According to ML-r2SCAN+rVV10, amorphous Nb12Te34Se54 (remark: a learned potential made the glass) has a formation energy of -0.15 eV/atom.

According to ML-r2SCAN+rVV10, non-crystalline Ta-La-O (cation ratio Ta:La = 74:26) (remark: a learned potential made the glass) has a formation energy of -3.25 eV/atom.

According to ML-r2SCAN+rVV10, non-crystalline Se-Mo-Te (25 at.% Mo and 24 at.% Te, balance Se) (remark: a learned potential made the glass) has a formation energy of -0.36 eV/atom.

According to ML-DFT (r2SCAN), a-Ni-Zr-Al (24 at.% Zr and 5 at.% Al, balance Ni) (remark: a learned potential made the glass) has a formation energy of -0.32 eV/atom.

At the ML-r2SCAN+rVV10 level, amorphous In47Ga38Sn15 oxide (remark: a learned potential made the glass) shows a formation energy of -1.86 eV/atom.

At the ML-r2SCAN+rVV10 level, non-crystalline (Nb<sub>0.82</sub>Ta<sub>0.18</sub>)<sub>2</sub>O<sub>5</sub> (remark: a learned potential made the glass) shows a formation energy of -2.87 eV/atom.

According to ML-r2SCAN+rVV10, non-crystalline Ge-Hf-La-O (cation ratio Ge:Hf:La = 71:17:12) (remark: a learned potential made the glass) has a formation energy of -2.29 eV/atom.

According to ML-r2SCAN+rVV10, non-crystalline As-Sb-S (40 at.% Sb and 12 at.% S, balance As) (remark: a learned potential made the glass) has a formation energy of 0.07 eV/atom.

According to ML-r2SCAN+rVV10, amorphous Ta85Ni15 oxide (remark: a learned potential made the glass) has a formation energy of -2.93 eV/atom.

According to ML-r2SCAN+rVV10, amorphous Sb35Fe20As13Te32 (remark: a learned potential made the glass) has a formation energy of 0.01 eV/atom.

At the ML-r2SCAN+rVV10 level, amorphous Al75Ge23Si2 oxide (remark: a learned potential made the glass) shows a formation energy of -2.81 eV/atom.

According to ML-r2SCAN+rVV10, non-crystalline B-Y-W-O (cation ratio B:Y:W = 65:23:12) (remark: a learned potential made the glass) has a formation energy of -2.78 eV/atom.

At the ML-r2SCAN+rVV10 level, non-crystalline Sr-Mg-Hf-Zr-O (cation ratio Sr:Mg:Hf:Zr = 82:10:5:3) (remark: a learned potential made the glass) shows a formation energy of -3.02 eV/atom.

At the ML-DFT (r2SCAN) level, non-crystalline Si-Zr-Al (33 at.% Zr and 5 at.% Al, balance Si) (remark: a learned potential made the glass) shows a formation energy of -0.36 eV/atom.

At the ML-r2SCAN+rVV10 level, non-crystalline La-Ba-Hf-O (cation ratio La:Ba:Hf = 61:35:4) (remark: a learned potential made the glass) shows a formation energy of -3.41 eV/atom.

At the ML-DFT (r2SCAN) level, amorphous Mo51Hf32Au17 (remark: a learned potential made the glass) shows a formation energy of 0.06 eV/atom.